Neural-network predictions

ML-HSE06 run on La3Si6N11 in P4bm finished: predicted band gap E_g = 4.32 eV
ML-HSE06 run on SrScAl3O7 in P-1 finished: predicted band gap E_g = 6.15 eV
ML-HSE06 run on ScTiTc7Se9O8 in P21/m finished: predicted band gap E_g = 1.16 eV
ML-HSE06 run on Ta3Bi(PO4)6 in P1 finished: predicted band gap E_g = 4.82 eV
ML-HSE06 run on Mg4HfTe2O12 in R-3 finished: predicted band gap E_g = 5.00 eV
ML-HSE06 run on PdTeO3 in P21/m finished: predicted band gap E_g = 2.37 eV
ML-HSE06 run on LaY2N3 in C2/m finished: predicted band gap E_g = 1.00 eV
ML-HSE06 run on KTlRe2O8 in P21 finished: predicted band gap E_g = 4.80 eV
ML-HSE06 run on HfZrBi2O7 in Fd-3m finished: predicted band gap E_g = 3.88 eV
ML-DD-r²SCANH run on BeIn2O4 in Pnma finished: predicted band gap E_g = 4.64 eV
ML-HSE06 run on Ba5Zr3Ga2Si7O28 in P21 finished: predicted band gap E_g = 6.31 eV
ML-HSE06 run on ordered GeSe0.75S0.25 in Pmn21 finished: predicted band gap E_g = 1.06 eV
ML-HSE06 run on Rb4Ga3CuTe3S4 in C2/c finished: predicted band gap E_g = 2.60 eV
ML-HSE06 run on Sc3GaS2 in C2/m finished: predicted band gap E_g = 0.00 eV
ML-HSE06 run on MgBe3Fe2Br2O6 in P4/nmm finished: predicted band gap E_g = 2.97 eV
ML-HSE06 run on CoNi2Rh2S2 in C2/m finished: predicted band gap E_g = 0.00 eV
ML-HSE06+D3 run on TmBiTe3 in R-3m (remark: 4f levels left out) finished: predicted band gap E_g = 1.27 eV
ML-GW (G₀W₀@r²SCAN) run on Ra3Ca3Sn4O14 in P63/mcm finished: predicted band gap E_g = 4.58 eV
ML-HSE06 run on TiSe2S6 in C2/m finished: predicted band gap E_g = 0.93 eV
ML-HSE06 run on Ca11Cu4In9 in I4/mcm finished: predicted band gap E_g = 0.00 eV
ML-HSE06 run on In2Ga3O7 in P21/m finished: predicted band gap E_g = 0.27 eV
ML-HSE06 run on Li2ZnF4 in Pba2 finished: predicted band gap E_g = 7.39 eV
ML-HSE06 run on Lu2CN2O2 in P1 finished: predicted band gap E_g = 4.85 eV
ML-HSE06 run on RbSrFeF6 in R3c finished: predicted band gap E_g = 5.33 eV
ML-DD-RSH-CAM with spin-orbit coupling run on BaAs2O6 in P-31m finished: predicted band gap E_g = 7.48 eV
ML-HSE06 run on RbBaPbTaO6 in F-43m finished: predicted band gap E_g = 3.15 eV
ML-HSE06 run on Ti4VO8 in R-3m finished: predicted band gap E_g = 0.39 eV
ML-HSE06 run on Zn(NS3)2·2H2O in P21/c finished: predicted band gap E_g = 4.06 eV
ML-HSE06 run on Co2Si3Se3 in R-3 finished: predicted band gap E_g = 1.33 eV
ML-HSE06 run on Rb2LiGaBi2 in Ibam finished: predicted band gap E_g = 0.67 eV
ML-HSE06 run on MnH31C23N6O9 in P21/c finished: predicted band gap E_g = 2.77 eV
ML-HSE06 run on CdTi2O2(AsO4)2 in P21/c finished: predicted band gap E_g = 4.84 eV